ML estimates

ML-r2SCAN with HSE06 band edges run on N-terminated diamond (100) with a ZrNi2Ga overlayer (remark: this method failed a lab check) finished: φ_Bn = 3.51 eV
ML-r2SCAN with HSE06 band edges run on AlGaAs2 (110) with a Ti3Cu4 overlayer (remark: this method failed a lab check) finished: φ_Bn = 0.71 eV
ML-r2SCAN with HSE06 band edges run on zinc oxide (10-10) with a Hf3Ge2 overlayer (remark: this method failed a lab check) finished: φ_Bn = -0.25 eV
ML-r2SCAN with HSE06 band edges run on InAlP2 (110) with a Zr3Ir overlayer (remark: this method failed a lab check) finished: φ_Bn = 0.90 eV
ML-r2SCAN with HSE06 band edges run on InGaP2 (001) with an YRh overlayer (remark: this method failed a lab check) finished: φ_Bn = 0.54 eV
ML-r2SCAN with HSE06 band edges run on SiGe (100) with a Cr3Ga overlayer (remark: this method failed a lab check) finished: φ_Bn = 0.65 eV
ML-r2SCAN with HSE06 band edges run on NbZn3 on α-Ga2O3(11-20) (remark: this method failed a lab check) finished: φ_Bn = 0.75 eV
ML-r2SCAN with HSE06 band edges run on La5Si3 on InAlP2(001) (remark: this method failed a lab check) finished: φ_Bn = 0.76 eV
ML-r2SCAN with HSE06 band edges run on 4H-SiC (0001) with a TiRu overlayer (remark: this method failed a lab check) finished: φ_Bn = 1.34 eV
ML-r2SCAN with HSE06 band edges run on La3Sn7 on CdTe(110) (remark: this method failed a lab check) finished: φ_Bn = -0.02 eV
ML-r2SCAN with HSE06 band edges run on aluminum nitride (0001) with an ytterbium overlayer (remark: this method failed a lab check) finished: φ_Bn = 2.25 eV
ML-r2SCAN with HSE06 band edges run on beryllium telluride (001) with an Er2Pt overlayer (remark: this method failed a lab check; 4f levels left out) finished: φ_Bn = 1.16 eV
ML-r2SCAN with HSE06 band edges run on N-terminated diamond (111) with a RhBi overlayer (remark: this method failed a lab check) finished: φ_Bn = 0.66 eV
ML-r2SCAN with HSE06 band edges run on SiGe (110) with a platinum digermanide overlayer (remark: this method failed a lab check) finished: φ_Bn = 0.88 eV
ML-r2SCAN with HSE06 band edges run on gallium nitride (10-10) with a Cu3Se2 overlayer (remark: this method failed a lab check) finished: φ_Bn = 1.37 eV
ML-r2SCAN with HSE06 band edges run on gallium arsenide (110) with a niobium-germanium overlayer (remark: this method failed a lab check) finished: φ_Bn = 0.54 eV
ML-r2SCAN with HSE06 band edges run on c-BN (001) with an ErGa3 overlayer (remark: this method failed a lab check; 4f levels left out) finished: φ_Bn = 3.23 eV
ML-r2SCAN with HSE06 band edges run on silicon (110) with a Hf2Ga3 overlayer (remark: this method failed a lab check) finished: φ_Bn = 0.38 eV
ML-r2SCAN with HSE06 band edges run on silicon (110) with a Mo3Ga overlayer, with segregated Ag (remark: this method failed a lab check) finished: φ_Bn = 0.48 eV
ML-r2SCAN with HSE06 band edges run on germanium (110) with a TiNi2Ga overlayer (remark: this method failed a lab check) finished: φ_Bn = 0.41 eV
ML-r2SCAN with HSE06 band edges run on SiGe (100) with a ruthenium overlayer (remark: this method failed a lab check) finished: φ_Bn = 0.71 eV
ML-r2SCAN with HSE06 band edges run on zinc oxide (0001) with a Zr5Ge3 overlayer (remark: this method failed a lab check) finished: φ_Bn = -0.77 eV
ML-r2SCAN with HSE06 band edges run on zinc oxide (000-1) with a rhodium monotelluride overlayer (remark: this method failed a lab check) finished: φ_Bn = 1.40 eV
ML-r2SCAN with HSE06 band edges run on ErBi on AlN(10-10) (remark: this method failed a lab check; 4f levels left out) finished: φ_Bn = 2.34 eV
ML-r2SCAN with HSE06 band edges run on indium arsenide (100) with a ScNi2 overlayer (remark: this method failed a lab check) finished: φ_Bn = -0.55 eV
ML-r2SCAN with HSE06 band edges run on SnP3 on Si(001) (remark: this method failed a lab check) finished: φ_Bn = 0.23 eV
ML-r2SCAN with HSE06 band edges run on gallium nitride (000-1) with a cobalt disilicide overlayer (remark: this method failed a lab check) finished: φ_Bn = 0.04 eV
ML-r2SCAN with HSE06 band edges run on O-terminated diamond (110) with a Hf2Ga overlayer (remark: this method failed a lab check) finished: φ_Bn = 3.04 eV
ML-r2SCAN with HSE06 band edges run on 6H-SiC (000-1) with a tantalum diboride overlayer (remark: this method failed a lab check) finished: φ_Bn = 0.18 eV
ML-r2SCAN with HSE06 band edges run on zinc sulfide (001) with a dirhodium phosphide overlayer (remark: this method failed a lab check) finished: φ_Bn = 1.48 eV
ML-r2SCAN with HSE06 band edges run on In2AsP (001) with a V3Pt overlayer (remark: this method failed a lab check) finished: φ_Bn = 0.06 eV
ML-r2SCAN with HSE06 band edges run on zinc telluride (001) with a Ni2In3 overlayer (remark: this method failed a lab check) finished: φ_Bn = 1.18 eV